Machine-learning estimates, not calculations

Task: estimate the ML-predicted r2SCAN+rVV10 result for the YCu<sub>5</sub> (0001)/Ho (0001) interface.
Answer: work of separation 3.3 J/m²

Q: What does ML-predicted r2SCAN+rVV10 give for the RhSi (111)/Ca<sub>3</sub>SiO (110) interface (remark: this method failed a lab check: work of separation)?
A: The work of separation is 2.5 J/m².